Machine-learning estimates, not calculations

| Crystal | Theory | Remark | Work per unit area to separate the interface into two free surfaces [J/m²] |
|---|---|---|---|
| orthorhombic Pd3S(110) deposited on cubic CdF2(110) | ML-r2SCAN+rVV10 | this method failed a lab check: work of separation | 0.86 |
| hexagonal Mg(10-10) deposited on tetragonal Hf2Ge(211) | ML-r2SCAN+rVV10 | - | 2.11 |
| body-centered cubic Mo(111) deposited on cubic NiAl(111) | ML-r2SCAN+rVV10 | - | 3.96 |
| cubic TbHg(100) deposited on monoclinic ZnV2O6(201) | ML-r2SCAN+rVV10 | this method failed a lab check: work of separation | 3.49 |